Predictions of a model fitted to DFT for known or invented materials (not first-principles results)

[ML-r²SCAN and HSE06] Dy3BeCrS7 (P6_3): strongest infrared line = 339 cm-1